Rough figures, taken from calculations and perturbed at random

β-Ga2O3, Be_Ga-H_i pair
functional: approximate HSE06
fixed-charge binding energy for Be_Ga(-1) + H_i(+1) → Be_Ga–H_i(0): 0.46 eV